Machine-learning estimates, not calculations

With ML-estimated r2SCAN+rVV10, we obtain for Fm-3m Ag(111) on Fm-3m NiSi2(111) a work of separation of 1.99 J/m².

With ML-estimated r2SCAN+rVV10, we obtain for fcc Rh(111) on a cubic ScB12(111) substrate a work of separation of 5.69 J/m².

Calculations on Pm-3m ScRh3(100) on P63/mmc Dy(10-10) with ML-estimated r2SCAN+rVV10 yield a work of separation of 4.22 J/m².

With ML-estimated r2SCAN+rVV10, we obtain for hcp Os(0001) on a cubic BaNbO3(111) substrate a work of separation of 3.62 J/m².

Calculations on cubic LaPb3(100) on a zircon-type CaCrO4(110) substrate with ML-estimated r2SCAN+rVV10 (remark: this method failed a lab check: work of separation) yield a work of separation of 1.19 J/m².

With ML-estimated r2SCAN+rVV10, we obtain for the Mo2N(101)–Al3Sc(111) interface (remark: this method has passed no lab check, and failed one on pairs that react) a work of separation of 3.22 J/m².

Calculations on the RuO2(110)–Cu(001) interface with ML-estimated r2SCAN+rVV10 (remark: this method has passed no lab check, and failed one on pairs that react) yield a work of separation of 2.05 J/m².

Calculations on hexagonal InGaO3(11-20) on a rock-salt NiO(100) substrate with ML-estimated r2SCAN+rVV10 yield a work of separation of 1.3 J/m².

Calculations on P4/mmm Sr2Nb5O9(001) on P4/nmm ThOS(001) with ML-estimated r2SCAN+rVV10 (remark: this method failed a lab check: work of separation) yield a work of separation of 1.47 J/m².

Calculations on orthorhombic AuSn4(010) on an orthorhombic PtGe2(101) substrate with ML-estimated r2SCAN+rVV10 yield a work of separation of 1.49 J/m².

With ML-estimated r2SCAN+rVV10, we obtain for Ibam Ti6Ge5(010) on I4/m Hf5Te4(100) a work of separation of 0.99 J/m².

Calculations on tetragonal Sn(100) on a hexagonal BN(0001) substrate with ML-estimated r2SCAN+rVV10 (remark: this method failed a lab check: work of separation) yield a work of separation of 0.36 J/m².

With ML-estimated r2SCAN+rVV10, we obtain for oP10-CrB4(101) on a cubic CeO2(110) substrate (remark: this method failed a lab check: work of separation) a work of separation of 1.61 J/m².

With ML-estimated r2SCAN+rVV10, we obtain for hexagonal NbN(10-12) on a brownmillerite Ba2In2O5(100) substrate (remark: this method failed a lab check: work of separation) a work of separation of 5 J/m².

Calculations on I41md NbAs(001) on R-3m PtCoO2(01-12) with ML-estimated r2SCAN+rVV10 yield a work of separation of 4.03 J/m².

With ML-estimated r2SCAN+rVV10, we obtain for cubic ZrB12(100) on a tetragonal SrWO4(001) substrate (remark: this method failed a lab check: work of separation) a work of separation of 1.22 J/m².

With ML-estimated r2SCAN+rVV10, we obtain for hexagonal Co(10-10) on a rhombohedral NiS(11-20) substrate a work of separation of 2.82 J/m².

With ML-estimated r2SCAN+rVV10, we obtain for tetragonal CrO2(110) on a monoclinic CuAl(11-2) substrate a work of separation of 2.41 J/m².

With ML-estimated r2SCAN+rVV10, we obtain for hexagonal ZnO(10-10) on a scheelite CaWO4(101) substrate a work of separation of 1.07 J/m².

With ML-estimated r2SCAN+rVV10, we obtain for I-43d Y2C3(100) on I4/mmm Ba2ZrO4(001) (remark: this method failed a lab check: work of separation) a work of separation of 1.01 J/m².

Calculations on hexagonal AlN(11-20) on a rhombohedral Cs2O(0001) substrate with ML-estimated r2SCAN+rVV10 yield a work of separation of 0.45 J/m².

With ML-estimated r2SCAN+rVV10, we obtain for P6/mmm ThNi2(10-10) on R-3m NaHoS2(10-14) (remark: this method failed a lab check: work of separation) a work of separation of 1.81 J/m².

With ML-estimated r2SCAN+rVV10, we obtain for I4/mcm Ta2Ni(101) on P42/mnm MoO2(001) a work of separation of 3.88 J/m².

Calculations on orthorhombic Cu3Sn(100) on a CsCl-type TmTl(110) substrate with ML-estimated r2SCAN+rVV10 yield a work of separation of 2.09 J/m².